Formula  Space group  Case  Theory  Remark  Result
Mg<sub>2</sub>GeO<sub>4</sub>(110)/VFeSb(110) heterostructure  -  -  ML-r²SCAN+rVV10 with HSE06 band edges  -  valence-band edge of Mg<sub>2</sub>GeO<sub>4</sub> above that of VFeSb -3.16 eV
Ge2ON2  Cmc21  Sb on Ge's site  ML-r²SCAN with HSE06 band edges  further charges may be stable  (0/1-) defect level above the top of the valence band 3.27 eV
AlGaPd<sub>2</sub>Sr  P4/nmm, no. 129  -  ML-r²SCAN  -  ħω_p 5.07 eV
interface between V(110) and In<sub>2</sub>O<sub>3</sub>(110) (bixbyite type)  -  -  ML-r²SCAN+rVV10  this method failed a lab check  interfacial cleavage energy 3.72 J/m²
Li6O2Te  Pnma  (011) surface  ML-r²SCAN  -  ionisation energy 4.03 eV
Br<sub>5</sub>Cs<sub>4</sub>Tl  C2/m, no. 12  -  ML-r²SCAN+rVV10  -  conduction-band effective mass 0.88 mₑ
bilayer Zr2PS2  -  -  ML-r²SCAN+rVV10  this method failed a lab check  reversible work of separation per unit interface area 0.327 J/m²
Pd(111) on Mg-ended KMgF3(001) (cubic perovskite structure)  -  -  ML-r²SCAN+rVV10 with HSE06 band edges  -  n-type Schottky barrier height 5.28 eV
Co<sub>53</sub>Ta<sub>13</sub>W<sub>7</sub>P<sub>27</sub> metallic glass  -  -  ML-r²SCAN  a learned potential made the glass  formation energy relative to the pure elements -0.27 eV per atom
AgCuGa<sub>2</sub>S<sub>5</sub>Zn  Cm, no. 8  neutral vacancy on the gallium sublattice, gallium-rich environment  ML-r²SCAN  -  defect formation energy 2.59 eV
AgCu3O2  R-3m  Ta on Cu's site, in the growth that favours it most  ML-r²SCAN with HSE06 band edges  further charges may be stable  formation energy with the Fermi level at midgap 5.32 eV
FeP<sub>2</sub>Si  I-42d, no. 122  interstitial phosphorus  ML-HSE06  further charges may be stable  (0/1-) defect level above the top of the valence band 1.09 eV
I4/mmm MoSi2(001) on P212121 GeF2(011)  -  -  ML-r²SCAN+rVV10 with HSE06 band edges  this method failed a lab check  n-type Schottky barrier height 2.57 eV
MgO<sub>8</sub>Ta<sub>2</sub>Tc  P2, no. 3  -  ML-HSE06  -  high-frequency dielectric constant ε<sub>∞</sub> 4.80
LuRh<sub>2</sub>(100)/B<sub>6</sub>As(01-12) Schottky contact  -  -  ML-r²SCAN+rVV10 with HSE06 band edges  this method failed a lab check  n-type Schottky barrier height 1.56 eV
YVO<sub>4</sub>(100)/BaO(100) heterostructure  -  -  ML-r²SCAN+rVV10 with HSE06 band edges  -  valence-band edge of YVO<sub>4</sub> above that of BaO -3.16 eV